Surrogate-model predictions for materials that may not exist

1. zirconia covered by Pt3Ag: ML-r2SCAN (remark: a learned potential made the glass; this method failed a lab check) Φm,eff 4.76 eV
2. silica covered by Ca3Pb: ML-r2SCAN (remark: a learned potential made the glass; this method failed a lab check) Φm,eff 2.93 eV
3. hafnium oxide covered by crystalline Ru3Ta: ML-r2SCAN (remark: a learned potential made the glass; this method failed a lab check) Φm,eff 4.24 eV
4. zirconia covered by Ru3Mo: ML-r2SCAN (remark: a learned potential made the glass; this method failed a lab check) Φm,eff 4.36 eV
5. silica covered by crystalline Mo3Ni: ML-r2SCAN (remark: a learned potential made the glass; this method failed a lab check) Φm,eff 4.25 eV
6. hafnium silicate covered by crystalline Hf3YN4, with 2 interfacial O atoms per nm²: ML-r2SCAN (remark: a learned potential made the glass; this method failed a lab check) Φm,eff 3.88 eV
7. Y3Si on amorphous HfO2 with 4.5 O/nm² between them: ML-r2SCAN (remark: a learned potential made the glass; this method failed a lab check) Φm,eff 3.31 eV
8. hafnium silicate covered by crystalline MoTaN2: ML-r2SCAN (remark: a learned potential made the glass; this method failed a lab check) Φm,eff 4.95 eV